| Crystal | Space group | System | Functional | E_f [eV] |
|---|---|---|---|---|
| Ga₅Te₄ | I4/m | neutral vacant tellurium site (Va_Te), Te-rich growth conditions | ML-DFT-r2SCAN | 1.76 |
| Ca₃SiI₂N₂O₉ | Pcca | neutral vacant oxygen site (Va_O), O-rich growth conditions | ML-DFT-r2SCAN | 1.86 |
| Sc₃GaO₆ | R3 | neutral vacant oxygen site (Va_O), O-rich growth conditions | ML-DFT-r2SCAN | 6.05 |
| CuSeO₃ | Pbca | neutral vacant copper site (Va_Cu), Cu-rich growth conditions | ML-DFT-r2SCAN | 3.15 |